compound & method & remark & hole barrier from the first layer into the second [eV] \\
\hline
La$_{0.5}$Bi$_{0.5}$Al$_{0.75}$Sc$_{0.25}$O$_3$/CaSn$_{0.75}$Hf$_{0.25}$O$_3$ heterojunction, strained to SrTiO$_3$ (001) & an ML model of a dielectric-dependent hybrid with spin–orbit coupling & this method failed a lab check & 1.02 \\